Values estimated by a neural network for real and hypothetical materials:

1. orthorhombic CaSr4Zn2 (space group Cmmm, #65): ML-DFT-r2SCAN Drude plasma energy ħΩ_p 3.0 eV
2. orthorhombic La2In5Ga (space group Amm2, #38): ML-DFT-r2SCAN Drude plasma energy ħΩ_p 3.8 eV
3. Y3Sc4Ga2 (space group C2/m): ML-DFT-r2SCAN Drude plasma energy ħΩ_p 1.6 eV
4. monoclinic Mn11Ga6Co15 (space group C2/m, #12): ML-DFT-r2SCAN Drude plasma energy ħΩ_p 2.6 eV
5. monoclinic LaMnAuGe2 (space group P2/m, #10): ML-DFT-r2SCAN Drude plasma energy ħΩ_p 2.7 eV
6. cubic Ni2Pt2GeSi (space group Ia-3, #206): ML-DFT-r2SCAN Drude plasma energy ħΩ_p 3.1 eV
7. monoclinic Ba2Pd6CuSi (space group C2/m, #12): ML-DFT-r2SCAN Drude plasma energy ħΩ_p 3.1 eV
8. Sr3LaGa5Pt3 (space group Immm): ML-DFT-r2SCAN Drude plasma energy ħΩ_p 3.4 eV
9. Ag3AuZn3Sn2 (space group P-62m): ML-DFT-r2SCAN Drude plasma energy ħΩ_p 6.0 eV
10. Y3ZrTa4N4 (space group C2/m): ML-r²SCAN+rVV10 Drude plasma energy ħΩ_p 3.3 eV
11. tetragonal Mn5B2As (space group I4/mcm, #140): ML-DFT-r2SCAN Drude plasma energy ħΩ_p 2.7 eV
12. tetragonal Mg3Rh2Bi (space group P4/mmm, #123): ML-DFT-r2SCAN Drude plasma energy ħΩ_p 5.8 eV
13. La4Pt2Bi (space group Cmcm): ML-DFT-r2SCAN Drude plasma energy ħΩ_p 2.0 eV
14. cubic Zr3Al4Co6Ag14Pt3 (space group I-43m, #217): ML-DFT-r2SCAN Drude plasma energy ħΩ_p 2.5 eV
15. hexagonal Li2MnN (space group P6/mmm, #191): ML-DFT-r2SCAN Drude plasma energy ħΩ_p 3.0 eV
16. tetragonal Y3Ni2Zn (space group P4/mmm, #123): ML-DFT-r2SCAN Drude plasma energy ħΩ_p 4.7 eV
17. tetragonal ZrTa (space group I-42m, #121): ML-DFT-r2SCAN Drude plasma energy ħΩ_p 3.1 eV
18. cubic LiPtIn2 (space group Fm-3m, #225): ML-DFT-r2SCAN Drude plasma energy ħΩ_p 7.2 eV
19. rhombohedral Ti2ON (space group R3m, #160): ML-DFT-r2SCAN Drude plasma energy ħΩ_p 5.1 eV
20. MoNiAu (space group Imm2): ML-DFT-r2SCAN Drude plasma energy ħΩ_p 5.1 eV
21. hexagonal Ti6CoGe2 (space group P-62m, #189): ML-DFT-r2SCAN Drude plasma energy ħΩ_p 2.8 eV
22. tetragonal Tm2Mg3Ru (space group P4/m, #83): ML-DFT-r2SCAN Drude plasma energy ħΩ_p 3.8 eV
23. hexagonal TmRuSn (space group P-62m, #189): ML-DFT-r2SCAN Drude plasma energy ħΩ_p 2.6 eV
24. rhombohedral Sc12MoC7 (space group R-3, #148): ML-r²SCAN, from the Fermi surface average unscreened plasma frequency 1.5 eV